{"compound": "Pm4Zn3Cu3Bi14As3", "space_group": "P-42m", "system": "(111) surface", "method": "ML-r2SCAN", "surface energy γ [J/m^2]": 0.5}
{"compound": "In0.0625Al0.9375N/Al0.5Ga0.5N on GaN(10−10)", "method": "ML-HSE06+SOC", "remark": "this method failed a lab check", "ΔEv (In0.0625Al0.9375N relative to Al0.5Ga0.5N) [eV]": -0.3}
{"compound": "(3 1 0) Al2Ta2Hf3Si surface", "space_group": "Cmcm, orthorhombic", "method": "ML-r2SCAN", "work function φ [eV]": 4.1}
{"compound": "CoZrO", "space_group": "P2/m", "method": "ML-r2SCAN", "estimated electronic band gap [eV]": 0.0}
{"compound": "(1 0 0) RuSrSi3 surface", "space_group": "I4mm, tetragonal", "method": "an ML model of the study of adsorption in HSE06 (starting from r2SCAN's structures)", "HSE06 ΔE_ads(O) [eV]": -1.6}
{"compound": "I4/mmm ZrH2(101) deposited on 6H SiC(10-10)", "method": "ML-r2SCAN+rVV10 with HSE06 band edges", "remark": "this method failed a lab check", "n-SBH [eV]": 1.4}
{"compound": "Mn9Sr6O20", "space_group": "Cm, monoclinic", "method": "ML-r2SCAN+U", "shear modulus G [GPa]": 63}
{"compound": "YLaH4", "space_group": "R-3m, rhombohedral", "method": "ML-r2SCAN", "Drude plasma frequency [eV]": 2.9}
{"compound": "Dy2Rh3Al9", "space_group": "Cmcm", "system": "(100) surface", "method": "ML-PBEsol", "work function φ [eV]": 4.1}
{"compound": "LaMg3Bi3", "space_group": "P63/m", "method": "ML-r2SCAN+rVV10, averaged at 300 K", "average hole effective mass [m0]": 0.3}
{"compound": "Ba in Ag at 800 K", "method": "ML-r2SCAN", "free energy of grain boundary segregation [eV]": -1.3}
{"compound": "titanium", "space_group": "P63/mmc, hexagonal", "system": "Nb at infinite dilution", "method": "ML-r2SCAN", "heat of solution with respect to the pure elemental solute [eV]": 0.4}
{"compound": "Bi(0001) on Sc2Si2O7(110) (thortveitite structure)", "method": "ML-r2SCAN+rVV10 with HSE06 band edges", "n-SBH [eV]": 2.1}
{"compound": "aluminum", "space_group": "Pm-3n, cubic", "system": "Ir at infinite dilution", "method": "ML-r2SCAN", "heat of solution with respect to the pure elemental solute [eV]": -2.4}
{"compound": "6H-SiC(000-1) contacted by ScGe", "method": "ML-r2SCAN with HSE06 band edges", "remark": "this method failed a lab check", "n-SBH [eV]": 1.2}
{"compound": "C19H18ClNO", "space_group": "P-1, triclinic", "method": "ML-r2SCAN+rVV10", "electron effective mass [m0]": 7}